Rough figures, taken from calculations and perturbed at random

approximate hybrid DFT (HSE06) run on alpha-alumina (R-3c), La dopant on an Al site neighboring an Y dopant on an Al site finished: (1+/0) charge transition level above the VBM = 0.84 eV
approximate hybrid DFT (HSE06) run on bixbyite indium oxide, C dopant on an O site neighboring a Si dopant on an In site (remark: C_O–Si_In(+3) has rearranged away from the named sites) finished: pairing energy (C_{O}^2+ + Si_{In}^1+ → (C_{O}–Si_{In})^3+, energy released on pairing) = 1.4 eV
approximate hybrid DFT (HSE06) run on monoclinic ZrO2 (P21/c), interstitial F next to interstitial H (remark: F_i–H_i can rearrange into a lower defect; the host may rearrange around F_i(0); F_i can rearrange into a lower defect) finished: pairing energy (F_{i}^0 + H_{i}^1+ → (F_{i}–H_{i})^1+, energy released on pairing) = -0.09 eV
approximate hybrid DFT (HSE06) run on gallium arsenide, Ga on the As site neighboring a Mg dopant on a Ga site finished: pairing energy (Ga_{As}^1- + Mg_{Ga}^1- → (Ga_{As}–Mg_{Ga})^2-, energy released on pairing) = -0.32 eV
approximate hybrid DFT (HSE06) run on gallium nitride, Zn dopant on a Ga site neighboring a vacancy on the N sublattice finished: pairing energy (EF at the CBM, energy released on pairing) = 0.95 eV
approximate hybrid DFT (HSE06) run on hafnon (hafnium silicate), B dopant on a Si site finished: (1+/0) charge transition level above the VBM = 0.59 eV
approximate hybrid DFT (HSE06) run on monoclinic IGZO (P2/m), Ga on the Zn site neighboring a Li dopant on a Zn site, an ordered alloy finished: pairing energy (Ga_{Zn}^1+ + Li_{Zn}^0 → (Ga_{Zn}–Li_{Zn})^1+, energy released on pairing) = -0.18 eV
approximate hybrid DFT (HSE06) run on silicon, Te at a substitutional site neighboring a native Si interstitial (remark: the host may rearrange around Te_Si–Si_i(0)) finished: pairing energy (Te_{Si}^0 + Si_{i}^0 → (Te_{Si}–Si_{i})^0, energy released on pairing) = 2.4 eV
approximate hybrid DFT (HSE06) run on sinoite (disilicon dinitride oxide), F dopant on an O site neighboring a vacancy on the O sublattice finished: (1-/2-) charge transition level below the CBM = 1 eV
approximate DFT (r2SCAN) run on 3C-silicon carbide, B–vacancy pair moving on the C sublattice, charge state +1 finished: 3D migration barrier = 5.25 eV
approximate hybrid DFT (HSE06) run on wurtzite beryllium oxide, beryllium divacancy (remark: v_Be–v_Be(+1) can rearrange into a lower defect; the host may rearrange around v_Be–v_Be(+1); v_Be–v_Be can rearrange into a lower defect) finished: (1+/0) charge transition level above the VBM = 0.62 eV
approximate hybrid DFT (HSE06) run on aluminum nitride, Ga dopant on an Al site neighboring a Si dopant on an Al site finished: pairing energy (neutral defects, energy released on pairing) = 0.19 eV
approximate hybrid DFT (HSE06) run on tetragonal germanium dioxide, As dopant on a Ge site neighboring a Sb dopant on a Ge site finished: pairing energy (As_{Ge}^1- + Sb_{Ge}^1+ → (As_{Ge}–Sb_{Ge})^0, energy released on pairing) = -0.22 eV
approximate hybrid DFT (HSE06) run on alpha-quartz SiO2 (P3221), Sn on Si's site next to interstitial O finished: pairing energy (EF at the VBM, energy released on pairing) = 1.47 eV
approximate hybrid DFT (HSE06) run on magnesium oxide, Al dopant on a Mg site neighboring a Ga dopant on a Mg site finished: pairing energy (neutral defects, energy released on pairing) = 1.6 eV
approximate hybrid DFT (HSE06) run on monoclinic ordered Hf0.5Zr0.5O2 (Pc), La dopant on a Hf site neighboring a Ti dopant on a Hf site, an ordered alloy finished: (2-/3-) charge transition level above the VBM = 5.51 eV